ML estimates for known or invented materials (not simulated directly).

[ML-r2SCAN] Tl-doped Mo at 850 K: intergranular segregation free energy = -1.3 eV
[ML-r2SCAN] Se in Rh at 700 K: intergranular segregation free energy = -1.1 eV
[ML-r2SCAN] Ge-doped Ni at 650 K: intergranular segregation free energy = -0.4 eV
[ML-r2SCAN] B-doped Co at 750 K: intergranular segregation free energy = -1.4 eV
[ML-r2SCAN] Rh-doped Ni at 750 K: intergranular segregation free energy = -0.2 eV
[ML-r2SCAN] H-doped Au at 700 K: intergranular segregation free energy = -0.1 eV
[ML-r2SCAN] In-doped Ag at 700 K: intergranular segregation free energy = -0.1 eV
[ML-r2SCAN] O-doped Al at 500 K: intergranular segregation free energy = -0.3 eV
[ML-r2SCAN] Y in Cu at 400 K: intergranular segregation free energy = -1.5 eV
[ML-r2SCAN] Ca-doped Ni at 700 K: intergranular segregation free energy = -1.6 eV
[ML-r2SCAN] Ba-doped Al at 700 K: intergranular segregation free energy = -2.2 eV
[ML-r2SCAN] Cr in Au at 750 K: intergranular segregation free energy = -0.1 eV
[ML-r2SCAN] I-doped Pt at 500 K: intergranular segregation free energy = -1.1 eV
[ML-r2SCAN] V-doped Ir at 550 K: intergranular segregation free energy = -0.1 eV
[ML-r2SCAN] Nb-doped Al at 500 K: intergranular segregation free energy = -0.4 eV
[ML-r2SCAN] Ru-doped Rh at 800 K: intergranular segregation free energy = -0.1 eV